Estimated by a model fitted to DFT

ML-predicted r²SCAN+rVV10 run on CaSnO3(01-12) (R-3)/InVO4(011) (Cmcm) finished: W_sep = 1.31 J m⁻²
ML-predicted r²SCAN+rVV10 run on CrO2(110) (P4_2/mnm)/TiIr3(100) (Pm-3m) finished: W_sep = 3.09 J m⁻²